These calculated values have been blurred a little, so none is exact

Task: estimate the approximate HSE06 result for the Sc_Hf-Li_i pair in monoclinic HfO2.
Answer: binding energy associated with Sc_Hf(-1) + Li_i(+1) → Sc_Hf–Li_i(0) 0.77 eV

Task: estimate the approximate r2SCAN result for interstitial Cl, q = +1 in TiO2 [P42/mnm] (rutile).
Answer: rate-limiting migration barrier (along [0 0 1]) 0.93 eV

Q: What does approximate HSE06 give for the Al_Y-Ge_Y pair in bixbyite Y2O3 (remark: the host may rearrange around Al_Y–Ge_Y(+3))?
A: The energy of the +3/+2 transition below the conduction band bottom is 5.08 eV.

Q: What does approximate HSE06 give for the 1NN complex of an interstitial F atom with the Sc_Si substitutional defect in 4H-SiC?
A: The neutral-state association energy is 2.77 eV.